a-Al0.65Zn0.35O0.78N0.37; ML-r2SCAN meta-GGA (remark: a learned potential made the glass); dielectric constant κ (static): 10
AlGaN2(000-1) covered by Ti2Cu3; ML-r²SCAN with HSE06 band edges (remark: this method failed a lab check); φBn: 1.5 eV